These calculated values have been blurred a little, so none is exact

crystal  system  functional  pair binding energy for (Ca_Ga–Li_i)⁰ from Ca_Ga⁻ + Li_i⁺ (> 0 is attractive) [eV]
hexagonal gallium(III) nitride  Li_i-Ca_Ga complex  approximate HSE  0.46